Rough figures, taken from calculations and perturbed at random

| Formula | Case | Method | Remark | Result |
|---|---|---|---|---|
| c-In2O3 | Mg substituting for In | approximate HSE | the host may rearrange around Mg_In(+1) | donor ionization energy (0/+1) 2.12 eV |
| Si-I | Ge-vacancy complex (Ge_Si–V_Si) | approximate HSE | the host may rearrange around Ge_Si–v_Si(-2) | (-2/-1) level's depth below the conduction band minimum 0.15 eV |